Estimates, from a fitted model

Columns: ML-estimated ΔH_f [eV/atom]; ML-estimated volume per atom [Å^3]; ML-estimated thermal conductivity λ [W/mK]
RbCo$_{2}$Cl$_{5}$, -1.37, 25, 1.10
europium(III) bromide, -2.03, 30, 1.14
TbMn4Si8, -0.39, 13.8, 6.1
Rh$_{2}$C$_{6}$N, 0.35, 11.6, 23.9
Li4Tb2SC4O10, -2.26, 11.8, 1.98
OClN, 0.01, 19.5, 2.24
Ta2SiCr3, -0.30, 13.8, 6.6
Ta$_{2}$P, -0.76, 15.6, 14.5
Gd$_{10}$FeAg$_{4}$GeS$_{20}$, -1.70, 21, 0.98
lutetium(III) bromide, -2.12, 33, 1.48
K$_{1.2}$Rb$_{0.8}$ReBr$_{6}$ (Fm$\bar{3}$m), -1.19, 33, 0.58
VHg3, 0.10, 19.4, 17.1
ordered Na$_{0.5}$K$_{1.5}$O, -1.32, 19.4, 2.08
Sm$_{2}$Li, -0.02, 31, 7.8
Mn$_{2}$V$_{3}$Ag$_{3}$O$_{13}$, -1.79, 12.1, 1.31
OsMg2, -0.03, 17.7, 20.1
CsReS$_{4}$, -0.72, 29, 1.48
MgSmO3, -3.33, 11.7, 4.56
MgBi$_{3}$S$_{3}$I$_{5}$, -0.58, 32, 0.52
Na6YGdI2O5, -2.35, 19.2, 1.71
Cr$_{2}$H$_{2}$O$_{7}$ (P$\bar{1}$), -1.39, 12.3, 2.33
ordered Cs$_{1.5}$Li$_{0.5}$MoO$_{4}$, -2.25, 20, 1.28
Ce2SeO2, -3.43, 19.8, 3.55
silver tungsten sulfide, -0.35, 24, 1.41